Estimates for ideal, clean interfaces

Task: estimate the surrogate r2SCAN+rVV10 result for a Co(0001) (P6_3/mmc)/Na2O(111) (Fm-3m) junction (remark: this method failed a lab check: work of separation).
Answer: work of separation 0.62 J/m²

Q: What does surrogate r2SCAN+rVV10 give for a Pd(111) (Fm-3m)/FeBO3(0001) (R-3c) junction (remark: this method failed a lab check: work of separation)?
A: The work of separation is 1.23 J/m².

Q: What does surrogate r2SCAN+rVV10 give for a MoC(10-10) (P-6m2)/ZnTe(111)B (F-43m) junction (remark: this method failed a lab check: work of separation)?
A: The work of separation is 0.78 J/m².

Q: What does surrogate r2SCAN+rVV10 give for a TaMoN(001) (P4/nmm)/BiInO3(010) (Pna2_1) junction (remark: this method failed a lab check: work of separation)?
A: The work of separation is 1.79 J/m².

Q: What does surrogate r2SCAN+rVV10 give for a ThRh3(100) (Pm-3m)/Mg(0001) (P6_3/mmc) junction?
A: The work of separation is 4.02 J/m².

Task: estimate the surrogate r2SCAN+rVV10 result for a Ti(0001) (P6_3/mmc)/B13C2(0001) (R-3m) junction.
Answer: work of separation 6.04 J/m²

Task: estimate the surrogate r2SCAN+rVV10 result for a TaP(001) (I4_1md)/YB2(10-10) (P6/mmm) junction.
Answer: work of separation 6.56 J/m²

Task: estimate the surrogate r2SCAN+rVV10 result for P213 RhSi(111) on P63/mmc MoS2(0001) (remark: this method failed a lab check: work of separation).
Answer: work of separation 1.27 J/m²

Q: What does surrogate r2SCAN+rVV10 give for Pm-3m HfRu(110) on F-43m TmNiSb(110) (remark: this method failed a lab check: work of separation)?
A: The work of separation is 3.39 J/m².

Task: estimate the surrogate r2SCAN+rVV10 result for an InP(110) (F-43m)/Ag3PO4(110) (P-43n) junction.
Answer: work of separation 1.17 J/m²

Q: What does surrogate r2SCAN+rVV10 give for a film of Zn(0001) on W5Si3-type W5Si3(101) (remark: this method has passed no lab check, and failed one on pairs that react)?
A: The work of separation is 2.65 J/m².

Q: What does surrogate r2SCAN+rVV10 give for a film of Pd(001) on berlinite-type GaPO4(01−12) (remark: this method failed a lab check: a work of adhesion's change between two substrates)?
A: The work of separation is 0.98 J/m².

Task: estimate the surrogate r2SCAN+rVV10 result for a RuTe2(100) (Pa-3)/Cu2CdGeTe4(001) (I-42m) junction.
Answer: work of separation 0.73 J/m²

Q: What does surrogate r2SCAN+rVV10 give for a CdCN2(01-12) (R-3m)/TbNiSb(110) (F-43m) junction?
A: The work of separation is 1.16 J/m².

Task: estimate the surrogate r2SCAN+rVV10 result for a La2BiO2(101) (I4/mmm)/CrB(010) (Cmcm) junction.
Answer: work of separation 2.02 J/m²

Q: What does surrogate r2SCAN+rVV10 give for R-3m PtCoO2(0001) on P4/nmm CuMnAs(100)?
A: The work of separation is 4.82 J/m².

Task: estimate the surrogate r2SCAN+rVV10 result for a Tc(10-11) (P6_3/mmc)/HfGe2(021) (Cmcm) junction.
Answer: work of separation 3.81 J/m²

Task: estimate the surrogate r2SCAN+rVV10 result for P-3m1 PtSe2(0001) on Ibam Ba2ZnAs2(110) (remark: this method failed a lab check: work of separation).
Answer: work of separation 0.6 J/m²

Task: estimate the surrogate r2SCAN+rVV10 result for a ScSb(100) (Fm-3m)/AlNbO4(001) (C2/m) junction (remark: this method failed a lab check: work of separation).
Answer: work of separation 0.52 J/m²

Task: estimate the surrogate r2SCAN+rVV10 result for Pnnm Zr2Se(100) on Im-3m Ta(110).
Answer: work of separation 3.04 J/m²

Task: estimate the surrogate r2SCAN+rVV10 result for Pa-3 PdAs2(100) on Pnma LaAsTe(101) (remark: this method failed a lab check: work of separation).
Answer: work of separation 0.83 J/m²

Task: estimate the surrogate r2SCAN+rVV10 result for a Cr3C2(001) (Pnma)/Sr3V2O8(01-15) (R-3m) junction (remark: this method failed a lab check: work of separation).
Answer: work of separation 1.66 J/m²

Task: estimate the surrogate r2SCAN+rVV10 result for a TmMg(110) (Pm-3m)/Y2BiO2(103) (I4/mmm) junction.
Answer: work of separation 1.83 J/m²

Q: What does surrogate r2SCAN+rVV10 give for an InSe(0001) (P6_3/mmc)/CrSBr(001) (Pmmn) junction?
A: The work of separation is 0.2 J/m².